Machine-learning estimates, not calculations

4H-SiC, complex formed by the vanadium interstitial and a Te-for-C substitution by ML-predicted HSE → E$_b$ (($\mathrm{Te_{C}}$-$\mathrm{vanadium_{i}}$)[-1] from $\mathrm{Te_{C}}$[0] + $\mathrm{vanadium_{i}}$[-1], energy released on pairing) 0.96 eV
bulk 2H-WSe2, complex of substitutional aluminum on the tungsten sublattice and chlorine in place of one selenium atom by ML-estimated HSE06 → Fermi-level-dependent binding energy at mid-gap 1.64 eV
zinc-blende BAs, complex of a Si_As substitution and an extra, interstitial Fe atom by ML-predicted HSE06 → defect-pair binding energy for Si_As(-1) + Fe_i(0) → Si_As–Fe_i(-1) 0.21 eV
InGaZnO4 in P2/m, Re on the Ga site next to a V_Zn vacancy, an ordered alloy by ML-predicted HSE06 → binding energy for Re_Ga(+4) + v_Zn(-2) → Re_Ga–v_Zn(+2) 3.23 eV
cuprite Cu2O, substitutional Re on the Cu site next to one Sb atom in place of a host Cu atom by surrogate HSE06 → binding energy in the neutral charge state 0.34 eV
fluorite CaF2, O_F-Cu_i pair by surrogate HSE06 → binding energy (positive if they attract) (O_F(-1) + Cu_i(+1) → O_F–Cu_i(0)) 1.38 eV
zinc-blende InP, Be on In's site next to C on P's site by ML-HSE06 → complex binding energy, Be_In(-1) + C_P(-1) + 4 h⁺ → Be_In–C_P(+2) 0.4 eV
zinc-blende ZnS, single Mg atom replacing Zn as a nearest neighbour of a vacant Zn site by ML-predicted HSE06 → binding energy when E_F lies at the valence band's top 0.19 eV
β-Si3N4 in P63/m, extra, interstitial H atom paired with a Li interstitial by ML-predicted HSE06 → binding energy (positive if they attract) (H_i(+1) + Li_i(+1) → H_i–Li_i(+2)) -0.59 eV
wurtzite GaN, nearest-neighbour configuration of Ta occupying one Ga site and substitutional Sb on the Ga site by estimated HSE06 → charge-conserving binding energy for Sb_Ga(+2) + Ta_Ga(+1) → Sb_Ga–Ta_Ga(+3) -0.75 eV
tetragonal SrTiO3 in I4/mcm, Lu at a site normally held by Sr immediately neighbouring the Cl-on-O substitution by estimated HSE06 → binding energy when E_F lies at mid-gap -0.09 eV
wurtzite ZnO, O monovacancy directly beside an interstitial F atom by estimated HSE06 → stabilization energy of the pair in v_O(0) + F_i(-1) → v_O–F_i(-1) 0.65 eV
rutile SnO2, 1NN complex of the Cd-on-Sn substitution with one I atom in place of a host O atom by ML-predicted HSE06 → neutral-state association energy 3.84 eV
alpha-quartz SiO2 in P3221, Ba_Si substitutional defect with a vacant O site as its nearest neighbour by estimated HSE06 → charge-conserving binding energy for Ba_Si(0) + v_O(+2) → Ba_Si–v_O(+2) 4.62 eV
α-quartz GeO2 in P3121, Cu on Ge's site next to Sc on Ge's site by surrogate HSE06 → binding energy with the Fermi level at the conduction band's bottom -1.75 eV
bixbyite Sc2O3, vacancy left by a missing O atom and one B atom in place of a host Sc atom side by side by ML-predicted HSE06 → charge-conserving binding energy for B_Sc(-2) + v_O(-1) → B_Sc–v_O(-3) 0.69 eV